formula & symmetry & system & theory & remark & result \\
\hline
ScB$_{2}$(0001) [P6/mmm]/NaRhO$_{2}$(10$\bar{1}$4) [R$\bar{3}$m] stack & - & - & ML-r2SCAN+rVV10 & - & interface dipole 1.19 eV \\
NdAcS$_{3}$ & P2$_{1}$/m, monoclinic & - & ML-r2SCAN meta-GGA & 4f levels left out & estimated gap slope with log volume 3.04 eV \\
Si2H8CuN10 & P21 & - & ML-r2SCAN+rVV10 & - & largest spin moment within a sphere 0.63 μB \\
BaNi$_{2}$AsPO$_{8}$ & R$\bar{3}$, rhombohedral & - & ML-r2SCAN+U shifted to the HSE06 gap & - & Abbe number 51.3 \\
La$_{3}$Sc$_{2}$Al$_{3}$O$_{12}$ & Ia$\bar{3}$d, cubic & - & ML-r2SCAN meta-GGA & - & Poisson ratio 0.286 \\
Al0.875Ga0.125N/In0.0625Al0.1875Ga0.75N on GaN(0001) & - & - & ML-HSE06+SOC & - & estimated second layer's gap 3.33 eV \\
Ni$_{4}$Ge$_{3}$Si & P2$_{1}$/m, monoclinic & neutral silicon vacancy, silicon-rich environment & ML-r2SCAN meta-GGA & - & change of net moment 0.00 μB \\
Y$_{2}$MgPt$_{4}$Zr$_{3}$ & Amm2, orthorhombic & - & ML-r2SCAN meta-GGA & - & reflectance (550 nm) 51.9 % \\
Lu5Ga3N & P63/mcm & - & ML-r2SCAN meta-GGA & - & transverse sound speed 2.45 km/s \\
CaSr$_{2}$ & Immm, orthorhombic & - & ML-r2SCAN meta-GGA & - & hydrostatic bulk modulus 13 GPa \\
La$_{5}$Zn$_{8}$AgSn$_{6}$ & R3, rhombohedral & - & ML-r2SCAN meta-GGA & - & mean interband ε2 from 800 to 2500 nm 34.7 \\
ScGe(010) [Cmcm] on top of YOF(0001) [R$\bar{3}$m] & - & - & ML-r2SCAN+rVV10 with HSE06 band edges & this method failed a lab check & hole barrier 5.51 eV \\
Er$_{2}$Al$_{2}$SnS$_{2}$ & Cmcm, orthorhombic & - & ML-r2SCAN meta-GGA & - & volume 21.7 Å³/atom \\
Cs$_{5}$K$_{3}$Cd$_{2}$Au$_{4}$ & Immm, orthorhombic & - & ML-r2SCAN meta-GGA & - & reflectance (550 nm) 34.6 % \\
Mo$_{2}$RhPd$_{2}$ & I4/mmm, tetragonal & - & ML-r2SCAN meta-GGA & - & elastic constant (C66) 67.2 GPa \\
Y$_{2}$IrFe & Fm$\bar{3}$m, cubic & - & ML-r2SCAN meta-GGA & - & resistivity times mean free path 17.8 ×10⁻¹⁶ Ω m² \\